According to ML-HSE06+SOC, a Ge<sub>0.15625</sub>Si<sub>0.84375</sub>/Si<sub>0.125</sub>Ge<sub>0.78125</sub>Sn<sub>0.09375</sub> heterostructure grown on Ge(110) (remark: this method failed a lab check) has a CBO (Si<sub>0.125</sub>Ge<sub>0.78125</sub>Sn<sub>0.09375</sub> relative to Si<sub>0.84375</sub>Ge<sub>0.15625</sub>) of 0.31 eV.

According to ML-HSE06+SOC, a Hg<sub>0.1875</sub>Zn<sub>0.25</sub>Cd<sub>0.4375</sub>Mg<sub>0.125</sub>Te/CdS<sub>0.125</sub>Se<sub>0.125</sub>Te<sub>0.75</sub> heterostructure grown on CdTe(110) (remark: this method failed a lab check) has a CBO (CdS<sub>0.125</sub>Se<sub>0.125</sub>Te<sub>0.75</sub> relative to Hg<sub>0.1875</sub>Zn<sub>0.25</sub>Cd<sub>0.4375</sub>Mg<sub>0.125</sub>Te) of -0.22 eV.

At the ML-HSE06+SOC level, a gallium antimonide/GaP<sub>0.5625</sub>As<sub>0.4375</sub> heterostructure grown on GaAs(110) (remark: this method failed a lab check) shows a CBO (GaAs<sub>0.4375</sub>P<sub>0.5625</sub> relative to GaSb) of 0.27 eV.

At the ML-HSE06+SOC level, an In<sub>0.1875</sub>Al<sub>0.8125</sub>As<sub>0.3125</sub>Sb<sub>0.6875</sub>/In<sub>0.625</sub>Al<sub>0.375</sub>As<sub>0.875</sub>Sb<sub>0.125</sub> heterostructure grown on InP(110) (remark: this method failed a lab check) shows a CBO (In<sub>0.625</sub>Al<sub>0.375</sub>As<sub>0.875</sub>Sb<sub>0.125</sub> relative to In<sub>0.1875</sub>Al<sub>0.8125</sub>As<sub>0.3125</sub>Sb<sub>0.6875</sub>) of -0.42 eV.

According to ML-HSE06+SOC, In0.3125Ga0.6875As0.75Sb0.25/InAs0.5625P0.4375 on In0.5Al0.5As(001) (remark: this method failed a lab check) has a CBO (InAs<sub>0.5625</sub>P<sub>0.4375</sub> relative to In<sub>0.3125</sub>Ga<sub>0.6875</sub>As<sub>0.75</sub>Sb<sub>0.25</sub>) of -0.10 eV.

According to ML-HSE06+SOC, an Al<sub>0.5</sub>In<sub>0.5</sub>As/Ga<sub>0.25</sub>In<sub>0.75</sub>P heterostructure grown on GaAs(110) (remark: this method failed a lab check) has a CBO (In<sub>0.75</sub>Ga<sub>0.25</sub>P relative to In<sub>0.5</sub>Al<sub>0.5</sub>As) of -0.03 eV.

At the ML-HSE06+SOC level, a GaSb<sub>0.8125</sub>As<sub>0.1875</sub>/Al<sub>0.3125</sub>Ga<sub>0.6875</sub>As<sub>0.375</sub>Sb<sub>0.625</sub> heterostructure grown on InSb(110) (remark: this method failed a lab check) shows a CBO (Al<sub>0.3125</sub>Ga<sub>0.6875</sub>As<sub>0.375</sub>Sb<sub>0.625</sub> relative to GaAs<sub>0.1875</sub>Sb<sub>0.8125</sub>) of 0.16 eV.

At the ML-HSE06+SOC level, a MgSe<sub>0.0625</sub>S<sub>0.9375</sub>/InAs<sub>0.0625</sub>P<sub>0.6875</sub>Sb<sub>0.25</sub> heterostructure grown on Ge(110) (remark: this method failed a lab check) shows a CBO (InAs<sub>0.0625</sub>P<sub>0.6875</sub>Sb<sub>0.25</sub> relative to MgS<sub>0.9375</sub>Se<sub>0.0625</sub>) of -0.94 eV.